# A fitted model's guesses for possibly hypothetical materials

ML-r2SCAN+rVV10, without spin-orbit coupling, averaged at 300 K, over all directions run on AlS (aluminium monosulfide) (No. 84) finished: ⟨mh*⟩ = 1.4 m_e
ML-r2SCAN+rVV10 run on Sb (R-3m), dilute Nb solute finished: dissolution energy from the elemental solute = 1.6 eV
ML-r2SCAN meta-GGA run on ordered Sr3Si0.5Ge0.5O5 (No. 130) (remark: without LO-TO splitting) finished: top zone-centre optical mode = 913 cm^-1
ML-r2SCAN with HSE06 band edges run on Cu2ZnGeS4 (Pmn21), Li on Zn's site, in the growth that favours it most (remark: further charges may be stable) finished: formation energy (EF = Eg/2) = 0.0 eV
ML-r2SCAN+rVV10 run on glassy Si0.53K0.28Y0.12Mg0.07O1.45 (remark: a learned potential made the glass) finished: ρ = 2.7 g/cm3
ML-r2SCAN meta-GGA run on Na5FeCu3Ir5 (No. 140) finished: free-carrier plasma frequency = 3.1 eV
ML-r2SCAN meta-GGA run on Sc3Co2FeSn3 (No. 63) finished: modulus of elasticity in shear = 51 GPa
ML-r2SCAN meta-GGA run on HfAg4Sb3 (No. 71) finished: formation energy per atom = 0.0 eV per atom
ML-r2SCAN with HSE06 band edges run on ErAu deposited on CdSe(000-1) (remark: this method failed a lab check; 4f levels left out) finished: electron injection barrier = -0.2 eV
ML-GGA-PBEsol run on ZrNiRhAu (No. 47), (010) surface plane finished: specific surface energy = 2.2 J/m^2
ML-r2SCAN+rVV10 with HSE06 band edges run on Tl(0001)/Ta3N5(110) (pseudobrookite structure) interface finished: electron injection barrier = 0.3 eV
ML-r2SCAN+rVV10 run on Co(0001)–1L Bi2Se3 interface finished: unrelaxed work of separation W_sep = 1.9 J/m^2
ML-HSE06+SOC run on In0.25Al0.625Ga0.125As0.625P0.375/InSb on InP(001) (remark: this method failed a lab check) finished: conduction band offset Ec(InSb) − Ec(In0.25Al0.625Ga0.125As0.625P0.375) = -0.3 eV
ML-HSE06 hybrid DFT run on glassy Ga0.08Ge0.45Si0.09Te0.38 (remark: a learned potential made the glass) finished: predicted bandgap energy with band tails omitted = 1.4 eV
ML-r2SCAN+rVV10 run on Sc3InTe6 (No. 8), temperature: 300 finished: lattice contribution to the thermal conductivity at 300 K (directional average, single isotope per element, r2SCAN + BTE) = 1.2 W/(m·K)
ML-r2SCAN+U run on ZnFeCrO4 spinel (No. 74), (001) surface plane, from the bulk band edges finished: IP = 5.6 eV
ML-r2SCAN meta-GGA run on TiNb2Mo (No. 71) finished: formation energy per atom = -0.1 eV per atom
ML-r2SCAN meta-GGA run on NaSb3O2(PO4)2 (P1) finished: mh* = 2.3 m_e
ML-r2SCAN+U run on Cr3Re(PO4)6 (No. 1) finished: modulus of elasticity in shear = 48 GPa
an ML model of a dielectric-dependent hybrid+SOC run on interface of Ba0.5Sr0.5Hf0.5Sn0.5O3 with KTaO3 on a (001) SrZrO3 substrate (remark: this method failed a lab check) finished: conduction band offset Ec(KTaO3) − Ec(Ba0.5Sr0.5Hf0.5Sn0.5O3) = -2.6 eV
ML-r2SCAN+rVV10 with HSE06 band edges run on PbS(110) [Fm-3m]/La2SiO5(100) [P21/c] heterostructure finished: valence band offset Ev(PbS) − Ev(La2SiO5) = 2.8 eV
ML-r2SCAN meta-GGA run on AlSb3Se6 (P21/m), (10-1) surface finished: E_ads(S) from r2SCAN = 0.6 eV
ML-r2SCAN with HSE06 band edges run on GeSi2O6 (C2/c), F on O's site (remark: further charges may be stable) finished: (+1/0) level relative to the valence band maximum = 3.9 eV
ML-r2SCAN+rVV10 run on glassy Ge0.24Se0.42S0.34 (remark: a learned potential made the glass) finished: E = 13 GPa